A fitted model's guesses for materials that may not exist:

When orthorhombic MgFe2As6 (space group Immm) is calculated with ML-r²SCAN, the transverse sound velocity is 3.07 km/s.
We ran ML-r²SCAN on orthorhombic Zr5Si (space group Amm2) and found that its transverse sound velocity is 2.63 km/s.
We ran ML-r2SCAN+rVV10 on tetragonal La8P3O3S (space group I4/mmm) and found that its transverse sound velocity is 2.67 km/s.
We ran ML-r²SCAN on tetragonal TbAuMg2Ga (space group I4mm) and found that its transverse sound velocity is 1.94 km/s.
When orthorhombic SrMg4Ga2 (space group Cmmm) is calculated with ML-r²SCAN, the transverse sound velocity is 3.00 km/s.
When tetragonal HfRh5Al4 (space group P4/mmm) is calculated with ML-r²SCAN, the transverse sound velocity is 3.34 km/s.
We ran ML-r²SCAN on trigonal RbLi3Ga3Cu3Se8 (space group P3) and found that its transverse sound velocity is 2.18 km/s.
When rhombohedral Sr4HfMg7ScPd8 (space group R-3m) is calculated with ML-r²SCAN, the transverse sound velocity is 1.83 km/s.
We ran ML-r²SCAN on monoclinic CuGe5Al6 (space group C2/m) and found that its transverse sound velocity is 2.86 km/s.
When trigonal TaMo3Ga2O2 (space group P3m1) is calculated with ML-r²SCAN, the transverse sound velocity is 2.87 km/s.
We ran ML-r2SCAN+rVV10 on trigonal AgSn4Te7 (space group P-3m1) and found that its transverse sound velocity is 1.41 km/s.
We ran ML-r2SCAN+rVV10 on orthorhombic C4H4BiN4O6 (space group Pmna) and found that its transverse sound velocity is 1.85 km/s.
We ran ML-r²SCAN on rhombohedral LiF (space group R-3) and found that its transverse sound velocity is 3.72 km/s.
When orthorhombic Sc3Au3As4 (space group Fdd2) is calculated with ML-r²SCAN, the transverse sound velocity is 1.86 km/s.
We ran ML-r2SCAN+rVV10 on triclinic Cs2Ba3Sn2S8 (space group P-1) and found that its transverse sound velocity is 1.74 km/s.
When Dy2BaSi2 (space group P4/mbm) is calculated with ML-r²SCAN, the transverse sound velocity is 2.41 km/s.